Surrogate-model predictions

{"formula": "monoclinic HfO2", "sg": "P21/c", "case": "Nb on Hf's site next to Zr on Hf's site", "xc": "ML-HSE06", "remark": "shallow levels aren't counted", "transition level above valence band (+1/0) [eV]": 3.75}
{"formula": "silicon", "case": "substitutional B on the Si site and a single Sc atom replacing Si on neighbouring sites", "xc": "surrogate HSE06", "binding energy (positive if they attract) (between neutral defects) [eV]": 0.89}